Compound; Space group; Functional; Bulk modulus B [GPa]
Mn2SnSiO6; P21/m; ML-r2SCAN+U; 145
LiMn4Mg3 intermetallic; Pmmm; ML-r2SCAN; 50
EuPd2Ga3 intermetallic; Cmcm; ML-r2SCAN; 96
beryllium dibromide (BeBr2); R3m; ML-r2SCAN+rVV10; 20
nickel hafnium oxide (Ni2Hf3O8); P4_332; ML-r2SCAN; 131
CaLa4Mg15Ga7 intermetallic; P-3; ML-r2SCAN; 47
TmTh2Pt2NiSn3; Amm2; ML-r2SCAN+rVV10; 124
nickel thallium antimonide (Ni5TlSb); P4/mmm; ML-r2SCAN; 146